intermetallic Ni3Cu (Pm-3m) by ML-r²SCAN, quasi-harmonic to first order → mean linear thermal expansion coefficient at 300 K from r2SCAN 12.0 10⁻⁶/K
strontium calcium nitride SrCa2N2 (I4/mcm) by ML-r²SCAN, quasi-harmonic to first order → mean linear thermal expansion coefficient at 300 K from r2SCAN 12.8 10⁻⁶/K
Ir2FeSn (I4/mmm) by ML-r²SCAN, quasi-harmonic to first order → mean linear thermal expansion coefficient at 300 K from r2SCAN 9.4 10⁻⁶/K
Ba2In2Sn3 (C2/m) by ML-r²SCAN, quasi-harmonic to first order → mean linear thermal expansion coefficient at 300 K from r2SCAN 18.1 10⁻⁶/K
Ti7LaCN6 (P3m1) by ML-r2SCAN → orientation-averaged linear expansion coefficient α(300 K) 7.4 10⁻⁶/K
Al2CaSi6O16 (P1) by ML-r²SCAN, quasi-harmonic to first order → mean linear thermal expansion coefficient at 300 K from r2SCAN 3.6 10⁻⁶/K
scandium niobium tungsten oxide ScNbW2O10 (C2) by ML-r²SCAN, quasi-harmonic to first order → mean linear thermal expansion coefficient at 300 K from r2SCAN 5.4 10⁻⁶/K
intermetallic Y9Mg12ZnAg2 (Cmm2) by ML-r²SCAN, quasi-harmonic to first order → mean linear thermal expansion coefficient at 300 K from r2SCAN 14.6 10⁻⁶/K